# Output of a DFT surrogate (not simulated directly)

| formula | space group | theory | imaginary dielectric function ε_2 (interband only) at 1.25 eV |
|---|---|---|---|
| Ni4AlSb2 | P42/mnm | ML-r²SCAN | 26.2 |
| MgGa2Au6 | P-1 | ML-r²SCAN | 35.3 |
| Nb4ScB6P2 | P-6m2 | ML-r²SCAN | 29.3 |
| Ir2MoFe2Ti2Dy | P4/mmm | ML-r²SCAN | 34.0 |
| Rh3Ru2Pd5La11 | P42/mnm | ML-r²SCAN | 28.2 |
| Ag5Ca | P6/mmm | ML-r²SCAN | 10.5 |
| Re2Al6Sm3La | I-4m2 | ML-r²SCAN | 29.9 |
| Hf18Mg3TiNb5S24 | Pm | ML-r2SCAN+rVV10 | 22.6 |
| Ag5ZnGe4 | C2/m | ML-r²SCAN | 39.8 |
| Fe6Ga12Mn4U3Ge6 | I4/mmm | ML-r²SCAN | 31.8 |
| Nb9Sr3Si2 | Immm | ML-r²SCAN | 30.7 |
| Lu6CoSb2 | P-62m | ML-r²SCAN | 22.4 |
| BaGe2 | P-3m1 | ML-r²SCAN | 11.9 |
| Au5Pt2La4 | P2/m | ML-r²SCAN | 21.9 |
| AuNiSc2C | P4/mmm | ML-r²SCAN | 14.8 |
| Ni18Co2YSr3 | Fm-3m | ML-r²SCAN | 34.8 |
| Zn2Ti3N6 | Pnna | ML-r²SCAN | 6.3 |
| La16Ru7W | Imma | ML-r²SCAN | 32.2 |
| YSc6Sb2 | P-62m | ML-r²SCAN | 22.8 |
| Zn2MoNi5 | I4/mmm | ML-r²SCAN | 50.8 |
| Bi3GaRh12 | P4/mmm | ML-r²SCAN | 49.7 |
| Rh2CaB2N | I4/mmm | ML-r²SCAN | 14.9 |
| Rh4Ni6Al2Sc4C | P-62m | ML-r²SCAN | 32.6 |
| BiNi2Fe6V7Ca2 | C2/c | ML-r²SCAN | 32.9 |
| Ru8Mg2Hf | C2/m | ML-r²SCAN | 53.6 |
| PtMnYSi2 | P4/nmm | ML-r²SCAN | 23.5 |
| Au3Ag9Cd20Ba8 | R3m | ML-r²SCAN | 30.5 |
| Ta2Ti3V2CoPt12 | Cc | ML-r²SCAN | 36.6 |
| Rh2TaLa | P4/mmm | ML-r²SCAN | 28.9 |
| Bi2YP | Pm | ML-r²SCAN | 30.1 |
| RuNbB4 | P6/mmm | ML-r²SCAN | 36.2 |
| V3CoHf2 | P63/mmc | ML-r²SCAN | 47.3 |